Estimated by a model fitted to DFT

crystal, space group, system, method, remark, result
HfO2, Pca21, Lu on the Hf sublattice adjacent to a single O interstitial, estimated HSE06, shallow levels aren't counted, +2/+1 transition level relative to the CBM (downward) 5.56 eV
3C-SiC, -, one Cl atom in place of a host C atom adjacent to one K atom in an interstitial position, estimated HSE06, -, pair binding energy for a Fermi level at mid-gap -0.98 eV